Rough figures, taken from calculations and perturbed at random

Within approximate r2SCAN, migration of interstitial manganese in SrTiO3 (I4/mcm) (tetragonal, charge +2, unpaired electrons: 3) (remark: If the spin changes on the way, to 5 unpaired electrons, the barrier in r2SCAN in the smaller cell could be as low as 1.53 eV) is found to have a migration barrier (in all three dimensions) of 1.95 eV.
Within approximate r2SCAN, the As_Te–V_Te complex, q = +1 in zinc-blende CdTe is found to have a migration barrier (in all three dimensions) of 1 eV.
Diffusing Sn interstitials [+4] in HfO2 (monoclinic) was studied in approximate HSE06, where its energy barrier for diffusion (excluding formation) (within the (-1 0 2) plane) equals 2.29 eV.
Cr on interstitial sites, q = +3 in fluorite CaF2 (unpaired electrons: 3) was studied in approximate r2SCAN, where its migration barrier (in all three dimensions) equals 2.45 eV.